CaPbTi2O6 (Pmn21) by ML-r²SCAN -> estimated band gap 2.2 eV
orthorhombic Be4NiO5 (Cmc21) by ML-r2SCAN+U -> estimated band gap 2.7 eV
triclinic CaSnO (P-1) by ML-r²SCAN -> estimated band gap 0.0 eV
orthorhombic FeCo4Ni4Pd2 (P2221) by ML-r²SCAN -> estimated band gap 0.0 eV
orthorhombic LaSc3SnGeC2 (Pmc21) by ML-r²SCAN -> estimated band gap 0.0 eV
orthorhombic Ca6Sn4P2Pd15Pt3 (Cmmm) by ML-r²SCAN -> estimated band gap 0.0 eV
orthorhombic PrRhAl (Pnma) by ML-PBEsol (remark: 4f levels left out) -> estimated band gap 0.0 eV
orthorhombic Ac6CoIr2C12 (Amm2) by ML-r2SCAN+rVV10 -> estimated band gap 0.0 eV
orthorhombic La12AlIn4Fe2Pd (Pmmm) by ML-r²SCAN -> estimated band gap 0.0 eV
orthorhombic IrCrMn (Imma) by ML-r²SCAN -> estimated band gap 0.0 eV
monoclinic Rh2PtZn (Cm) by ML-r²SCAN -> estimated band gap 0.0 eV
rhombohedral CuSbTe2 (R3m) by ML-r²SCAN -> estimated band gap 0.3 eV